Estimates from a network trained on simulations for possibly hypothetical materials

Compound & Space group & Functional & Predicted band gap Eg [eV] \\
\hline
monoclinic Cs₂CTeS₂ & #12 & ML-r2SCAN+rVV10 & 2.12 \\
monoclinic CoZnMg₁₄O₁₆ & #4 & ML-r2SCAN+U+rVV10 & 3.58 \\